Estimated by a model fitted to DFT

At the ML-r2SCAN+rVV10 level, a Ni3Sn4(20-1) [C2/m]/Nb3Se4(10-10) [P6_3/m] stack shows a work of separation of 1.44 J/m². At the ML-r2SCAN+rVV10 level, Sc(0001) on WB(110) (α-MoB structure) (remark: this method has passed no lab check, and failed one on pairs that react) shows a work of separation of 4.16 J/m². According to ML-r2SCAN+rVV10, Fm-3m Rh2P(111) on Fm-3m Rb2Te(111) (remark: this method failed a lab check: work of separation) has a work of separation of 0.61 J/m². At the ML-r2SCAN+rVV10 level, a lithium hydroxide (001) [P4/nmm]/SrMg2N2(10-11) [P-3m1] stack shows a work of separation of 0.79 J/m². At the ML-r2SCAN+rVV10 level, magnesium silicon nitride (100) covered by hafnium(0001) (remark: this method failed its lab check) shows a work of separation of 2.73 J/m². According to ML-r2SCAN+rVV10, an YPd3(111) [Pm-3m]/actinium dihydride (110) [Fm-3m] stack has a work of separation of 1.83 J/m². According to ML-r2SCAN+rVV10, I4/mcm Nb5Si3(110) on P42/mnm ZnF2(100) (remark: this method failed a lab check: work of separation) has a work of separation of 1.87 J/m². According to ML-r2SCAN+rVV10, a niobium carbide (100) [Fm-3m]/CsHgF3(110) [Pm-3m] stack (remark: this method failed a lab check: work of separation) has a work of separation of 1.63 J/m². According to ML-r2SCAN+rVV10, a CuAu3(100) [Pm-3m]/BaHfN2(001) [P4/nmm] stack (remark: this method failed a lab check: work of separation) has a work of separation of 1.55 J/m². At the ML-r2SCAN+rVV10 level, a cadmium(0001) [P6_3/mmc]/MgPd(110) [Pm-3m] stack shows a work of separation of 1.75 J/m². According to ML-r2SCAN+rVV10, Pm-3m MgPd(100) on Im-3m Fe(100) has a work of separation of 2.55 J/m². According to ML-r2SCAN+rVV10, Pnma NiSi(111) on Immm LiC(101) (remark: this method failed a lab check: work of separation) has a work of separation of 1.29 J/m². At the ML-r2SCAN+rVV10 level, C2 Ni5Ge3(100) on Pm-3m LaMg(110) shows a work of separation of 3.09 J/m². At the ML-r2SCAN+rVV10 level, a NbIr(110) [P4/mmm]/copper antimony disulfide (001) [Pnma] stack (remark: this method failed a lab check: work of separation) shows a work of separation of 2.81 J/m². At the ML-r2SCAN+rVV10 level, O-terminated PdCoO2(0001) covered by tantalum(110) (remark: this method has passed no lab check, and failed one on pairs that react) shows a work of separation of 5.41 J/m². According to ML-r2SCAN+rVV10, a ruthenium(10-11) [P6_3/mmc]/hafnium disilicide (010) [Cmcm] stack has a work of separation of 5.44 J/m².